Compound; Space group; Case; Functional; Remark; Result
zinc oxide (10-10) contacted by ZrNi; -; -; ML-r²SCAN; -; γ_int -2.93 J m-2
amorphous 70.9Al2O3·15.4GeO2·13.7CaO; -; -; ML-r2SCAN+rVV10; a learned potential made the glass; density 3.32 g/cm^3
Ca2Mg2Ge2N; C2/m; -; ML-r²SCAN; -; enthalpy of formation -0.69 eV atom⁻¹
gallium nitride (0001) contacted by TiRe; -; -; ML-r²SCAN; -; γ_int 1.23 J m-2
β-Al0.5In0.5GaO3/β-AlGaO3 heterostructure, pseudomorphic on β-AlGaO3(010); -; -; an ML model of a dielectric-dependent hybrid + SOC; this method failed a lab check; conduction-band edge of β-AlGaO3 above that of β-Al0.5In0.5GaO3 1.37 eV
(013) Mg2Mn5TePt5 surface; Immm; -; ML-RPBE; -; DFT (RPBE) adsorption energy for N* 0.24 eV
Y4TaTi; Fm-3m; (310) surface; ML-GGA-PBEsol; -; work function Φ 3.13 eV
Ba0.5Pb0.5Zr0.5Ge0.5O3/lead zirconate heterostructure, pseudomorphic on PbSn0.5Ti0.5O3(001); -; -; an ML model of a dielectric-dependent hybrid + SOC; this method failed a lab check; conduction-band edge of PbZrO3 above that of Ba0.5Pb0.5Zr0.5Ge0.5O3 -0.61 eV
amorphous SiO2/HfO2 with an oxide layer of 75% Pr and 25% H; -; -; ML-r²SCAN; "a learned potential made the glass; this method failed a lab check; the HfO2 is largely crystalline"; change in threshold voltage -0.584 V
Rb6Zn2Cr2O9; Cmce; -; ML-r²SCAN; -; electron effective mass 19.4 m₀
La4Y2In2GeC; Cm; -; ML-r²SCAN; -; bulk modulus 52 GPa
As2S3; R-3m; -; ML-r2SCAN+rVV10; without LO-TO splitting; highest phonon wavenumber at q = 0 (without LO–TO splitting) 336 cm-1
ScMn4B4; P42/n; Sc–Mn exchange defect, charge: 0; ML-r²SCAN; -; site-exchange energy for two neighboring atoms 2.64 eV
TiRe on a silica substrate; -; -; ML-r²SCAN; "a learned potential made the glass; this method failed a lab check"; effective workfunction Φ_eff 3.81 eV
MgMn2P2; P-3m1; lanthanum replacing manganese; ML-r2SCAN with HSE06 band edges; further charges may be stable; (0/+1) thermodynamic transition level above the valence band edge 1.26 eV
Ca3La2MgTa2O12; P1; (001) surface; ML-r²SCAN; -; surface energy per unit area 1.26 J m-2
amorphous Ge12Te6S82; -; -; ML-r2SCAN+rVV10; a learned potential made the glass; E_form -0.02 eV atom⁻¹
LiCa2IO6; P1; -; ML-r²SCAN; -; hole effective mass mp* 6.7 m₀
Zr in Rh at 450 K; -; -; ML-r²SCAN; -; free energy change per solute atom on segregation from the bulk to grain boundaries -0.59 eV
Sn0.9Al0.1O1.95/4H-SiC interface; -; -; ML-r2SCAN with hybrid band edges; "a learned potential made the glass; this method failed a lab check"; conduction-band edge of Sn0.9Al0.1O1.95 above that of 4H-SiC -1.85 eV
HfO2; P42/mnm; interstitial O, in the growth that favours it most; ML-r2SCAN with HSE06 band edges; further charges may be stable; defect formation energy at mid-gap 1.45 eV
AcGa2AsS4; P-1; -; ML-HSEsol; without LO-TO splitting; highest phonon wavenumber at q = 0 (without LO–TO splitting) 398 cm-1
Sr3In2; C2/c; -; ML-r²SCAN; -; rigidity modulus 12.5 GPa
amorphous Si55Y45 oxynitride with 37% N; -; -; an ML model of a learned potential; -; density 4.00 g/cm^3
NbMoC2; P63/mmc; -; ML-r²SCAN; -; Drude plasma energy ħΩ_p 4.83 eV
MoNi on amorphous HfO2 with 4.5 O/nm² between them; -; -; ML-r²SCAN; "a learned potential made the glass; this method failed a lab check"; effective workfunction Φ_eff 4.68 eV
LiHo3Si2O8F2; Cmcm; fluorine vacancy; ML-HSE; "further charges may be stable; 4f levels left out"; (-1/0) thermodynamic transition level above the valence band edge 6.40 eV
ZnPbTa3O10; P42nm; -; ML-r²SCAN; -; bulk modulus 174 GPa
GeSiSe4; C2/m; -; ML-r²SCAN; without LO-TO splitting; highest phonon wavenumber at q = 0 (without LO–TO splitting) 422 cm-1
amorphous 37.1Al2O3·48.5HfO2·14.4Sc2O3; -; -; ML-r2SCAN+rVV10; a learned potential made the glass; Young modulus 148 GPa
TiNi2Al5; I4/mmm; neutral titanium vacancy, Ti-rich; ML-r²SCAN; -; formation energy 2.07 eV
ML platinum diselenide in contact with gold(110); -; -; ML-r2SCAN+rVV10; -; rigid work of separation 0.95 J m-2